Task: estimate the ML-DFT-r2SCAN result for trigonal LuCuTe2 [P3m1] (at a temperature of 300 K).
Answer: Λ_median of heat-carrying phonons 63 nm

Q: What does ML-DFT-r2SCAN give for trigonal Ta2VZn8Te7S7 [P-3m1] (at a temperature of 300 K)?
A: The Λ_median of heat-carrying phonons is 76 nm.

Q: What does ML-r2SCAN+U give for monoclinic magnesium fluoroborate [C2/c] (at a temperature of 300 K)?
A: The Λ_median of heat-carrying phonons is 5.0 nm.

Q: What does ML-DFT-r2SCAN give for monoclinic Lu2O2(O2) [C2/m] (at a temperature of 300 K)?
A: The Λ_median of heat-carrying phonons is 64 nm.

Task: estimate the ML-DFT-r2SCAN result for monoclinic AgSi2AlO6 [C2/c] (at a temperature of 300 K).
Answer: Λ_median of heat-carrying phonons 2.14 nm

Q: What does ML-r2SCAN+rVV10 give for orthorhombic MgCd3Se4 [Amm2] (at a temperature of 300 K)?
A: The Λ_median of heat-carrying phonons is 97 nm.

Q: What does ML-r2SCAN+U give for Ni2MnWO6 [R3] (at 300 K)?
A: The Λ_median of heat-carrying phonons is 51 nm.

Q: What does ML-r2SCAN+U give for monoclinic LiCo5OF11 [C2] (at a temperature of 300 K)?
A: The Λ_median of heat-carrying phonons is 17.4 nm.

Q: What does ML-DFT-r2SCAN give for monoclinic boron arsenate [P21/m] (at a temperature of 300 K)?
A: The Λ_median of heat-carrying phonons is 70 nm.

Task: estimate the ML-r2SCAN+rVV10 result for rhombohedral CsAgHg2AuCl9 [R-3] (at a temperature of 300 K).
Answer: Λ_median of heat-carrying phonons 8.0 nm

Task: estimate the ML-DFT-r2SCAN result for hexagonal La3UO6Br3 [P63/m] (at a temperature of 300 K).
Answer: Λ_median of heat-carrying phonons 11.1 nm

Q: What does ML-DFT-r2SCAN give for monoclinic RbNb2BiS10 [Pc] (at a temperature of 300 K)?
A: The Λ_median of heat-carrying phonons is 4.2 nm.

Task: estimate the ML-DFT-r2SCAN result for NaGdSnGeO6 [P21] (at 300 K).
Answer: Λ_median of heat-carrying phonons 46 nm

Q: What does ML-DFT-r2SCAN give for rhombohedral Nd3Y3NpO12 [R-3] (at a temperature of 300 K)?
A: The Λ_median of heat-carrying phonons is 48 nm.

Task: estimate the ML-r2SCAN+rVV10 result for rhombohedral Cd5SeS4 [R3m] (at a temperature of 300 K).
Answer: Λ_median of heat-carrying phonons 83 nm

Q: What does ML-DFT-r2SCAN give for Cs2Mg3S4 [Fmmm] (at 300 K)?
A: The Λ_median of heat-carrying phonons is 9.2 nm.

Q: What does ML-r2SCAN+rVV10 give for monoclinic Sr2P2Se6 [P21/c] (at a temperature of 300 K)?
A: The Λ_median of heat-carrying phonons is 27.6 nm.

Q: What does ML-DFT-r2SCAN give for monoclinic CuNpGaSe3 [Cm] (at a temperature of 300 K)?
A: The Λ_median of heat-carrying phonons is 42 nm.

Task: estimate the ML-r2SCAN+U result for MnGe2F8 [C2/m] (at 300 K).
Answer: Λ_median of heat-carrying phonons 4.6 nm

Q: What does ML-DFT-r2SCAN give for trigonal AgMoSbO6 [P-31c] (at a temperature of 300 K)?
A: The Λ_median of heat-carrying phonons is 6.7 nm.

Q: What does ML-r2SCAN+rVV10 give for monoclinic Cs4SnRuI4Br8 [C2/c] (at a temperature of 300 K)?
A: The Λ_median of heat-carrying phonons is 9.8 nm.

Task: estimate the ML-DFT-r2SCAN result for monoclinic In3AuO6 [P2/m] (at a temperature of 300 K).
Answer: Λ_median of heat-carrying phonons 32.4 nm

Q: What does ML-r2SCAN+U give for orthorhombic LiFeF3 [Cmcm] (at a temperature of 300 K)?
A: The Λ_median of heat-carrying phonons is 7.3 nm.

Q: What does ML-DFT-r2SCAN give for orthorhombic tetralithium silicate [Cmcm] (at a temperature of 300 K)?
A: The Λ_median of heat-carrying phonons is 28.2 nm.

Q: What does ML-DFT-r2SCAN give for tetragonal GaRuSbO6 [P42nm] (at a temperature of 300 K)?
A: The Λ_median of heat-carrying phonons is 92 nm.

Q: What does ML-DFT-r2SCAN give for cubic Mg4AgSb3O12 [Im-3m] (at a temperature of 300 K)?
A: The Λ_median of heat-carrying phonons is 13.8 nm.

Task: estimate the ML-r2SCAN+U result for trigonal BiMnAsO6 [P-31c] (at a temperature of 300 K).
Answer: Λ_median of heat-carrying phonons 20.3 nm

Q: What does ML-r2SCAN+U give for orthorhombic ZnMg2VF8 [Cmmm] (at a temperature of 300 K)?
A: The Λ_median of heat-carrying phonons is 20.1 nm.

Task: estimate the ML-r2SCAN+rVV10 result for orthorhombic Nd3Ni3Sb2Br3Cl8 [P212121] (at a temperature of 300 K).
Answer: Λ_median of heat-carrying phonons 15.1 nm

Task: estimate the ML-DFT-r2SCAN result for monoclinic sodium aluminum dioxide [P21/c] (at a temperature of 300 K).
Answer: Λ_median of heat-carrying phonons 18.1 nm

Q: What does ML-r2SCAN+rVV10 give for orthorhombic Mg6Zn5Hg9Te20 [Pmm2] (at a temperature of 300 K)?
A: The Λ_median of heat-carrying phonons is 15.0 nm.

Task: estimate the ML-r2SCAN+U result for monoclinic MgFeF5 [C2/c] (at a temperature of 300 K).
Answer: Λ_median of heat-carrying phonons 4.2 nm